Estimated by a model fitted to DFT

Compound; Theory; Remark; Result
Pt (111)/NiGe (011) interface; estimated r2SCAN+rVV10; this method has passed no lab check, and failed one on pairs that react; interfacial cleavage energy 3.43 J/m2
trigonal Sm2O2S (01-11) covered by cubic LiBr (100); estimated r2SCAN+rVV10; -; work of separation (WoS) 0.6 J/m2
face-centered cubic Rh (100) covered by orthorhombic PtSi (101); estimated r2SCAN+rVV10; -; work of separation (WoS) 4.05 J/m2
Ce(001) on CaWO4(001) (scheelite structure); estimated r2SCAN+rVV10; this method failed a lab check: a work of adhesion's change between two substrates; interfacial cleavage energy 1.43 J/m2